Surrogate-model predictions

{"formula": "Si2N2O", "sg": "Cmc21", "case": "F substituting for N next to Mn at an interstitial site", "xc": "estimated HSE06", "remark": "shallow levels aren't counted", "ε(+3/+2) referenced to the valence band edge [eV]": 1.38}
{"formula": "wurtzite GaN", "sg": "P63mc", "case": "complex of Si on the Ga sublattice and Cu on the Ga sublattice at nearest-neighbour separation", "xc": "ML-HSE06", "remark": "shallow levels aren't counted", "ε(0/-1) − E_V [eV]": 1.35}
{"formula": "monoclinic HfO2", "sg": "P21/c", "case": "Al on Hf's site next to interstitial N", "xc": "surrogate HSE06", "remark": "shallow levels aren't counted", "ε(+1/0) referenced to the valence band edge [eV]": 2.59}
{"formula": "sphalerite ZnTe", "case": "complex of Y on the Zn site and substitutional Y on the Zn sublattice", "xc": "ML-predicted HSE06", "remark": "shallow levels aren't counted", "+2/0 charge-state transition energy above the VBM [eV]": 1.79}
{"formula": "fluorite CaF2", "case": "Si at a site normally held by Ca and O occupying one F site side by side", "xc": "ML-HSE06", "remark": "shallow levels aren't counted", "-1/-3 ionization level above the VBM [eV]": 9.02}
{"formula": "3C-SiC", "case": "nearest-neighbour configuration of a vacancy on the Si sublattice and substitutional Pd on the C site", "xc": "estimated HSE06", "remark": "shallow levels aren't counted", "ε(+2/+1) above the valence band maximum [eV]": 0.62}
{"formula": "α-quartz SiO2", "case": "nearest-neighbour pair of one K atom in an interstitial position and As substituting for Si", "xc": "ML-predicted HSE06", "remark": "shallow levels aren't counted", "location of ε(0/-2) above the valence band edge [eV]": 7.1}
{"formula": "silicon", "case": "1NN complex of interstitial Na with a vacancy left by a missing Si atom", "xc": "surrogate HSE06", "remark": "shallow levels aren't counted", "transition level above valence band (0/-1) [eV]": 0.69}